Estimates from a network trained on simulations

Within ML-r²SCAN+rVV10 with HSE06 band edges, monolayer arsenene on NiSi2(111) (remark: this method failed a lab check) is found to have an n-SBH of 0.8 eV. Within ML-r²SCAN, BePd on an aluminum arsenide (001) substrate is found to have a specific interface energy γi of 0.9 J/m2. BaCuZn₂F₈ (barium copper zinc fluoride) (space group P1̄) was studied in ML-HSE06, where its estimated band-gap energy equals 5.0 eV. Within ML-HSE06+SOC, the junction between Zn₀.₅Cd₀.₀₆₂₅Mg₀.₄₃₇₅S₀.₂₅Se₀.₇₅ and Al₀.₃₁₂₅Ga₀.₆₈₇₅As₀.₄₃₇₅P₀.₅₆₂₅, coherently strained to (110)-oriented Si (remark: this method failed a lab check) is found to have an electron barrier from Zn₀.₅Cd₀.₀₆₂₅Mg₀.₄₃₇₅S₀.₂₅Se₀.₇₅ into Al₀.₃₁₂₅Ga₀.₆₈₇₅As₀.₄₃₇₅P₀.₅₆₂₅ of 0.1 eV. Within ML-r²SCAN+rVV10, amorphous As41Ti59 (remark: a learned potential made the glass) is found to have a per-atom formation energy of -0.8 eV per atom. Within ML-r²SCAN+U+rVV10, Na2CrCl4 (space group I4/mmm) is found to have a plasma frequency of 1.8 eV. Within ML-PBEsol, GaGeTe₃ (space group R3̄) (remark: without LO-TO splitting) is found to have a maximum zone-center phonon frequency (no LO-TO splitting) of 277 cm⁻¹. Within ML-r²SCAN, Ga₂PoSbSe₆Tl (space group Pm) (temperature: 300) is found to have a direction-averaged phonon thermal conductivity of the isotopically pure crystal at 300 K from the Boltzmann transport equation with r2SCAN of 0.4 W/m·K.